- InGaSb (31.25% In)/In0.625Ga0.375As0.8125Sb0.1875 heterostructure, coherently strained to (001)-oriented GaSb: ML-HSE06 + SOC (remark: this method failed a lab check) barrier height for holes going from In0.3125Ga0.6875Sb to In0.625Ga0.375As0.8125Sb0.1875 0.45 eV
- SrLa2In9 (P4/mmm, tetragonal), (104) facet: ML-DFT (r2SCAN) E_vac − E_F 3.55 eV
- LiAl5B3Se9 (P1): ML-r2SCAN+rVV10 electron effective mass 1.02 m_e
- non-crystalline La–Si–Y–O–N (19.1 at.% La, 17.6 at.% Si, 2.3 at.% Y, 48.2 at.% O and 12.8 at.% N): an ML model of a learned potential mass per unit volume 4.90 g/cc